Approximate values from a learned model for possibly hypothetical materials:

With ML-r²SCAN, we obtain for SbGa₃O₆ (Pa3̄, #205) a shear modulus of elasticity of 56 GPa.